Machine-learning estimates, not calculations

Q: What does ML-HSE06 give for Sc on Hf's site next to interstitial F in HfO2 in Pca21 (remark: shallow levels aren't counted)?
A: The transition level above valence band (0/-1) is 1.45 eV.

Task: estimate the ML-predicted HSE06 result for F on C's site next to O on C's site in 4H-SiC in P63mc.
Answer: binding energy (positive if they attract) (between neutral defects) 1.57 eV

Q: What does ML-HSE06 give for the complex formed by silicon on the aluminum site and nitrogen in an interstitial position in corundum (aluminum oxide)?
A: The binding energy (positive if they attract) (between neutral defects) is 4.85 eV.